Properties predicted by machine learning for possibly hypothetical materials (not calculations):

* RhGe2O(SbO4)3 (space group P321): ML-r²SCAN high-frequency edge of the phonon DOS 903 cm^-1
* DyBiSe3 (space group Pnma): ML-r2SCAN+rVV10 high-frequency edge of the phonon DOS 203 cm^-1
* Al2AuPd6 (space group Fmmm, orthorhombic): ML-r²SCAN high-frequency edge of the phonon DOS 318 cm^-1
* Pt3PdBa (space group I4mm, tetragonal): ML-r²SCAN high-frequency edge of the phonon DOS 197 cm^-1
* NiBSe (space group P213, cubic): ML-r²SCAN high-frequency edge of the phonon DOS 765 cm^-1
* PbRb4O4 (space group P-1, triclinic): ML-r²SCAN high-frequency edge of the phonon DOS 578 cm^-1
* Pt2TlS3 (space group Pm, monoclinic): ML-r²SCAN high-frequency edge of the phonon DOS 385 cm^-1
* Hf2CuO5 (space group P21/c, monoclinic): ML-r2SCAN+rVV10 high-frequency edge of the phonon DOS 777 cm^-1
* SnAgLa2CsSe4S (space group P21/m, monoclinic): ML-r2SCAN+rVV10 high-frequency edge of the phonon DOS 292 cm^-1
* Ti8BiNi5 (space group F-43m, cubic): ML-r²SCAN high-frequency edge of the phonon DOS 308 cm^-1
* Ti4K7ON7 (space group Pmc21, orthorhombic): ML-r²SCAN high-frequency edge of the phonon DOS 936 cm^-1
* K2NaCoC6N6 (space group P21/c, monoclinic): ML-r²SCAN high-frequency edge of the phonon DOS 2212 cm^-1
* ScNa3S3 (space group P21/c, monoclinic): ML-r²SCAN high-frequency edge of the phonon DOS 422 cm^-1
* molybdenum trioxide (MoO3) (space group P-1, triclinic): ML-r²SCAN high-frequency edge of the phonon DOS 1044 cm^-1
* RaSr2Gd4P2O13 (space group P-6): ML-r²SCAN high-frequency edge of the phonon DOS 1019 cm^-1
* yttrium oxyfluoride (YOF) (space group R-3m, rhombohedral): ML-r²SCAN high-frequency edge of the phonon DOS 608 cm^-1